ML estimates (not first-principles results).

α-CaF2(110)/orthorhombic red lead (100) interface / ML-r2SCAN+rVV10 / interface dipole (ID): -0.88 eV
Cm AlGa3N4(010) [wurtzite (11-20)] on P-4m2 AlInP2(100) [zincblende (110)] / ML-r2SCAN+rVV10 / interface dipole (ID): -0.47 eV
tetragonal barium hydride iodide (001)/monoclinic HZO(001) [ferroelectric hafnia (100)] interface / ML-r2SCAN+rVV10 / interface dipole (ID): -0.20 eV
α-Tl(10-10)/apatite Ca5P3O12F(0001) interface / ML-r2SCAN+rVV10 / interface dipole (ID): 0.49 eV
tetragonal BaNb7O9(001)/cubic indium phosphide (100) interface, fit 2 / ML-r2SCAN+rVV10 / interface dipole (ID): -1.49 eV
P63/mmc Nd(0001) on Fm-3m ZnF2(111) / ML-r2SCAN+rVV10 / interface dipole (ID): -1.06 eV
benitoite-type BaTiSi3O9(11-20)/tetragonal KAgO(101) interface / ML-r2SCAN+rVV10 / interface dipole (ID): 2.78 eV
I4/mmm Ca4Sb2O(001) on Pnma BiCuS2(001) / ML-r2SCAN+rVV10 / interface dipole (ID): -0.79 eV